At the ML-r²SCAN+rVV10 level, amorphous yttrium niobium zinc oxide (Nb/(Y+Nb+Zn) = 0.14, Zn/(Y+Nb+Zn) = 0.12) (remark: a learned potential made the glass) shows a mass density (ρ) of 5.24 g/cm³.